# Approximate values from a learned model for known or invented materials (not first-principles results)

## Tm contact to AlGaN₂ (0001)
ML-r²SCAN results
interface energy: -2.5 J/m²